Rough figures, taken from calculations and perturbed at random

Within approximate HSE06, Sn on the Hf sublattice and an interstitial O atom side by side in monoclinic HfO2 (remark: the host may rearrange around Sn_Hf–O_i(-4)) is found to have a -2/-4 charge-state transition energy above the VBM of 4.74 eV.